Estimates, from a fitted model

Table. ML-estimated shear modulus μ [gigapascals].
F$_{19}$HNi$_3$Sr$_7$ | 36
Mn4AlB6 | 130
Y$_{0.392}$Lu$_{0.588}$Bi$_{0.02}$V$_{0.85}$As$_{0.15}$O$_4$ | 52
Mn0.84Co0.16O | 54
Ga-Au compound GaAu$_3$ | 19
strontium scandium fluoride (Sr$_2$ScF$_7$) | 36
vanadium germanide (VGe$_2$) | 110
Ag-Fe-Ni compound AgFeNi$_6$ | 66
Mn2.43Fe0.47Cu0.0024Ca0.1176Al1.98Si3O12 | 100
nickel magnesium carbide (Ni$_3$MgC$_2$) (space group No. 194) | 61
CSi$_2$ | 130
La2C2.256N0.31 | 44
V-Mn-Al compound V$_{1.9}$Mn$_{0.1}$Al$_{20.2}$ (space group No. 227) | 46
europium lanthanum manganese antimonide (Eu$_{0.15}$La$_{0.85}$Mn$_{0.93}$Sb$_2$) | 32
Ba$_{0.42}$Ni$_4$Sb$_{11.19}$Sn$_{0.81}$ (space group No. 204) | 43
Gd-Sc compound GdSc$_2$ | 29
gadolinium calcium neodymium oxide (Gd$_2$CaNd$_2$O$_7$) | 67